Surrogate-model predictions for materials that may not exist (not calculations):

When monoclinic YPdSe2I [#12] (at T = 300 K) is calculated with ML-r2SCAN+rVV10, the isotopically pure lattice thermal conductivity is 1.9 W/(m K). We ran ML-r2SCAN on cubic ordered Hg0.25Zn0.75Te [#215] and found that its mean lattice thermal conductivity with one isotope of each element at 300 K by the Boltzmann equation in r2SCAN is 3.2 W/(m K). When monoclinic LiCePu3Tl3S8 [#7] is calculated with ML-r2SCAN+rVV10, the mean lattice thermal conductivity with one isotope of each element at 300 K by the Boltzmann equation in r2SCAN is 0.8 W/(m K). We ran ML-r2SCAN+rVV10 on orthorhombic LiZn2AlTe4 (lithium zinc aluminum telluride) [#35] (temperature: 300) and found that its mean lattice thermal conductivity with one isotope of each element at 300 K by the Boltzmann equation in r2SCAN is 9 W/(m K).